ML estimates for possibly hypothetical materials (not first-principles results).

We ran ML-r²SCAN+rVV10 on the neutral vanadium vacancy in VSe5 in Cmcm, orthorhombic (V-rich) and found that its defect formation enthalpy ΔHf is 4.39 eV.
We ran ML-r2SCAN on the neutral Co vacancy in SrCoB in P4/nmm, tetragonal (Co-rich) and found that its defect formation enthalpy ΔHf is 2.59 eV.
We ran ML-r2SCAN on the neutral N vacancy in Mo3BN5 in P1, triclinic (N-rich) and found that its defect formation enthalpy ΔHf is 1.99 eV.
We ran ML-r2SCAN on the neutral Te vacancy in Ga4SnAs2Te in I-42m, tetragonal (Te-rich) and found that its defect formation enthalpy ΔHf is 3.13 eV.
We ran ML-r2SCAN on a neutral La vacancy in ScLaP in P-62m (La-rich) and found that its defect formation enthalpy ΔHf is 1.93 eV.
When a neutral Al vacancy in Y6PdAl in I4/mmm (Al-rich) is calculated with ML-r2SCAN, the defect formation enthalpy ΔHf is 1.75 eV.
When the neutral O vacancy in Li3TiTl3WO11 in Cmm2, orthorhombic (O-rich) is calculated with ML-r²SCAN+rVV10, the defect formation enthalpy ΔHf is 1.58 eV.
When the neutral N vacancy in antiperovskite Fe3CuN (N-rich) is calculated with ML-r2SCAN, the defect formation enthalpy ΔHf is 1.00 eV.
When the neutral H vacancy in C5H11Cl2O3V in P-1, triclinic (H-rich) is calculated with ML-r²SCAN+rVV10, the defect formation enthalpy ΔHf is 1.60 eV.
We ran ML-r²SCAN+U on a neutral Nb vacancy in CaNb2O6 in P42/mnm (Nb-rich) and found that its defect formation enthalpy ΔHf is 14.95 eV.
When the neutral Zn vacancy in Be6Zn4Te9O in Cmm2, orthorhombic (Zn-rich) is calculated with ML-r2SCAN, the defect formation enthalpy ΔHf is 2.16 eV.
When the neutral Ge vacancy in CaMoGeO5 in C2/c, monoclinic (Ge-rich) is calculated with ML-r²SCAN+U, the defect formation enthalpy ΔHf is 3.73 eV.
We ran ML-r²SCAN+rVV10 on the neutral Ge vacancy in K2Ti3NiGe3Te11 in R-3, rhombohedral (Ge-rich) and found that its defect formation enthalpy ΔHf is 1.15 eV.
When the neutral O vacancy in CaLaFeWO6 in P21, monoclinic (O-rich) is calculated with ML-r2SCAN, the defect formation enthalpy ΔHf is 5.31 eV.
When the neutral Zn vacancy in CuZn2AlSe4 in I-4, tetragonal (Zn-rich) is calculated with ML-r²SCAN+rVV10, the defect formation enthalpy ΔHf is 2.23 eV.
We ran ML-r2SCAN on the neutral C vacancy in CaAl2C2 in P-3m1, trigonal (C-rich) and found that its defect formation enthalpy ΔHf is 2.95 eV.